Surrogate-model predictions

{"formula": "V(110)/HfO2(110) (polar orthorhombic hafnia type) interface", "xc": "estimated r2SCAN+rVV10", "remark": "this method failed a lab check: a work of adhesion's change between two substrates", "work of separation [J/m²]": 2.58}
{"formula": "cubic ScAuSn(110) with a tetragonal Ga2AsP(100) [zincblende (110)] overlayer", "xc": "estimated r2SCAN+rVV10", "work of separation [J/m²]": 1.5}
{"formula": "Ba(110)/delafossite-type PtCoO2(01−12) interface", "xc": "estimated r2SCAN+rVV10", "remark": "this method has passed no lab check, and failed one on pairs that react", "work of separation [J/m²]": 2.31}
{"formula": "trigonal SrMg2Sb2(0001) with a hexagonal YSi2(11-20) overlayer", "xc": "estimated r2SCAN+rVV10", "remark": "this method failed a lab check: work of separation", "work of separation [J/m²]": 0.92}
{"formula": "P42/mnm MoO2(001) on I-4 Ti3Ge(110)", "xc": "estimated r2SCAN+rVV10", "work of separation [J/m²]": 3.62}
{"formula": "orthorhombic TlF3(101) with a tetragonal TeO2(110) overlayer", "xc": "estimated r2SCAN+rVV10", "work of separation [J/m²]": 1}
{"formula": "cubic LaSb(100) with a hexagonal WN(10-10) overlayer", "xc": "estimated r2SCAN+rVV10", "work of separation [J/m²]": 1.35}
{"formula": "orthorhombic Zn2PN3(100) with a cubic DyH2(110) overlayer", "xc": "estimated r2SCAN+rVV10", "remark": "this method failed a lab check: work of separation", "work of separation [J/m²]": 1.59}
{"formula": "Ti(0001)/wolframite-type MgWO4(−111) interface", "xc": "estimated r2SCAN+rVV10", "remark": "this method failed a lab check: a work of adhesion's change between two substrates", "work of separation [J/m²]": 3.53}
{"formula": "orthorhombic BiCuS2(100) with a cubic MgAg(111) overlayer", "xc": "estimated r2SCAN+rVV10", "remark": "this method failed a lab check: work of separation", "work of separation [J/m²]": 1.44}
{"formula": "tetragonal NbGa3(001) with a cubic PrPt2(110) overlayer", "xc": "estimated r2SCAN+rVV10", "work of separation [J/m²]": 3.09}
{"formula": "cubic DyH2(111) with an orthorhombic MoP2(021) overlayer", "xc": "estimated r2SCAN+rVV10", "work of separation [J/m²]": 2.06}
{"formula": "hexagonal NbN(10-10) with a cubic LuRh2(100) overlayer", "xc": "estimated r2SCAN+rVV10", "work of separation [J/m²]": 2.79}
{"formula": "Fdd2 Y3Ge5(001) on Cmcm Pd3Te2(010)", "xc": "estimated r2SCAN+rVV10", "work of separation [J/m²]": 2.1}
{"formula": "P6/mmm TiB2(10-12) on P-3m1 CaZn2As2(0001)", "xc": "estimated r2SCAN+rVV10", "remark": "this method failed a lab check: work of separation", "work of separation [J/m²]": 2.06}
{"formula": "P4/nmm HfSiS(001) on P21/c ZnAs2(100)", "xc": "estimated r2SCAN+rVV10", "remark": "this method failed a lab check: work of separation", "work of separation [J/m²]": 0.31}
{"formula": "cubic LaZn(100) with a trigonal Sc2C(0001) overlayer", "xc": "estimated r2SCAN+rVV10", "work of separation [J/m²]": 2.38}
{"formula": "hexagonal CuAlO2(11-20) with a tetragonal SnO2(101) overlayer", "xc": "estimated r2SCAN+rVV10", "work of separation [J/m²]": 1.89}
{"formula": "cubic ScF3(110) with a tetragonal MnPt(110) overlayer", "xc": "estimated r2SCAN+rVV10", "remark": "this method failed a lab check: work of separation", "work of separation [J/m²]": 0.76}
{"formula": "Ti(0001) on V-ended V3Si(001) (A15 structure)", "xc": "estimated r2SCAN+rVV10", "remark": "this method has passed no lab check, and failed one on pairs that react", "work of separation [J/m²]": 4.44}
{"formula": "Fm-3m SrCl2(111) on F-43m ZnTe(111)A", "xc": "estimated r2SCAN+rVV10", "work of separation [J/m²]": 0.49}
{"formula": "R-3m Bi4Se3(0001) on Pmn21 Ag3PS4(010)", "xc": "estimated r2SCAN+rVV10", "remark": "this method failed a lab check: work of separation", "work of separation [J/m²]": 0.36}
{"formula": "hexagonal Ti5Si3(0001) with a hexagonal CrSb(0001) overlayer", "xc": "estimated r2SCAN+rVV10", "work of separation [J/m²]": 3.11}
{"formula": "hexagonal Tm(0001) with a hexagonal Ta2GaC(0001) overlayer", "xc": "estimated r2SCAN+rVV10", "work of separation [J/m²]": 3.82}